Q: What does ML-r2SCAN+rVV10 with HSE06 band edges give for vanadium (110)/silica (0001) (quartz type)?
A: The electron barrier height is 2.17 eV.

Task: estimate the ML-r2SCAN+rVV10 with HSE06 band edges result for nickel monoaluminide (110)/X1 oxyorthosilicate-structured lanthanum oxyorthosilicate (100).
Answer: electron barrier height 2.45 eV

Task: estimate the ML-r2SCAN+rVV10 with HSE06 band edges result for CuPd (110)/orthorhombic perovskite-structured sodium tantalate (010).
Answer: electron barrier height 0.79 eV

Q: What does ML-r2SCAN+rVV10 with HSE06 band edges give for Cu3Au(111) on La2SiO5(100) (X1 oxyorthosilicate structure)?
A: The electron barrier height is 3.01 eV.